Estimates for ideal, clean interfaces

At the surrogate r2SCAN+rVV10 level, IrGe₄(10-11) [P3₁21] with a lanthanum monotelluride (100) [Fm-3m] overlayer shows a work of separation of 1.6 J/m².